Within ML-r2SCAN meta-GGA, Mo2Si (P-62m, hexagonal) is found to have a dip reflectivity R_dip of 51.7 %. Ti8C3OBr4 (R-3m) was studied in ML-r2SCAN meta-GGA, where its dip reflectivity R_dip equals 31.6 %. Al2NbHf (P4/mmm, tetragonal) was studied in ML-r2SCAN meta-GGA, where its dip reflectivity R_dip equals 44.6 %. Within ML-r2SCAN meta-GGA, ScZrYCaAs4 (Cm, monoclinic) is found to have a dip reflectivity R_dip of 33.6 %. Tm2NiAs2 (P63/mmc) was studied in ML-r2SCAN meta-GGA, where its dip reflectivity R_dip equals 34.6 %. Mo5V4Zr (P4/mmm, tetragonal) was studied in ML-r2SCAN meta-GGA, where its dip reflectivity R_dip equals 56.0 %. Ni4CoAs5 (P4/mmm, tetragonal) was studied in ML-r2SCAN meta-GGA, where its dip reflectivity R_dip equals 45.2 %. Within ML-r2SCAN meta-GGA, Ga2Mg3Ca3 (Cmcm, orthorhombic) is found to have a dip reflectivity R_dip of 55.3 %. Within ML-r2SCAN meta-GGA, Zn4Ag3MgLa2 (Pm-3, cubic) is found to have a dip reflectivity R_dip of 50.3 %. Within ML-r2SCAN meta-GGA, CuAg2Sc3 (P-3m1, trigonal) is found to have a dip reflectivity R_dip of 29.2 %. V3HfC3N (R3m, rhombohedral) was studied in ML-r2SCAN meta-GGA, where its dip reflectivity R_dip equals 40.7 %. In2ZnHf4 (Cmmm, orthorhombic) was studied in ML-r2SCAN meta-GGA, where its dip reflectivity R_dip equals 50.6 %. Al7Cu (Fm-3m, cubic) was studied in ML-r2SCAN meta-GGA, where its dip reflectivity R_dip equals 77.8 %. AlGa4Pd (I4/mcm, tetragonal) was studied in ML-r2SCAN meta-GGA, where its dip reflectivity R_dip equals 67.5 %. GaZnPtHf (F-43m, cubic) was studied in ML-r2SCAN meta-GGA, where its dip reflectivity R_dip equals 41.1 %. Within ML-r2SCAN meta-GGA, Rh5Ga4Ru (P4/mmm, tetragonal) is found to have a dip reflectivity R_dip of 50.8 %. PtMgSb2 (P4/nmm, tetragonal) was studied in ML-r2SCAN meta-GGA, where its dip reflectivity R_dip equals 44.3 %. Within ML-r2SCAN meta-GGA, In4Al2ZrMg5Y (P63/mmc, hexagonal) is found to have a dip reflectivity R_dip of 60.2 %. Re5Zr4Sr (P4/mmm, tetragonal) was studied in ML-r2SCAN meta-GGA, where its dip reflectivity R_dip equals 44.3 %. HfPt2 (Immm) was studied in ML-r2SCAN meta-GGA, where its dip reflectivity R_dip equals 40.8 %. Within ML-r2SCAN meta-GGA, SnNi2GaBa (I-4m2, tetragonal) is found to have a dip reflectivity R_dip of 38.5 %. Within ML-r2SCAN meta-GGA, GaNi15Mn4 (P4/mmm, tetragonal) is found to have a dip reflectivity R_dip of 56.3 %. Within ML-r2SCAN meta-GGA, Rh2SrSiAs (I4mm, tetragonal) is found to have a dip reflectivity R_dip of 39.0 %. Within ML-r2SCAN meta-GGA, Al2Ga2NiY (Cmcm, orthorhombic) is found to have a dip reflectivity R_dip of 54.7 %. CuCoFe3VN3 (I4mm, tetragonal) was studied in ML-r2SCAN meta-GGA, where its dip reflectivity R_dip equals 45.5 %. Au6MgGe3 (R3, rhombohedral) was studied in ML-r2SCAN meta-GGA, where its dip reflectivity R_dip equals 63.4 %. LaScAl4V2Pt2 (I4mm) was studied in ML-r2SCAN meta-GGA, where its dip reflectivity R_dip equals 47.7 %. Within ML-r2SCAN meta-GGA, Ba2Ga7Al (P-4m2) is found to have a dip reflectivity R_dip of 56.8 %. Zn8Pt3Sr3 (Immm, orthorhombic) was studied in ML-r2SCAN meta-GGA, where its dip reflectivity R_dip equals 48.1 %. Within ML-r2SCAN meta-GGA, In4IrFeSr2 (Amm2, orthorhombic) is found to have a dip reflectivity R_dip of 46.9 %. Within ML-r2SCAN meta-GGA, ZnFeSc2 (P4/mmm, tetragonal) is found to have a dip reflectivity R_dip of 39.9 %. Sc2Ho3S7 (Cm, monoclinic) was studied in ML-r2SCAN meta-GGA, where its dip reflectivity R_dip equals 14.6 %.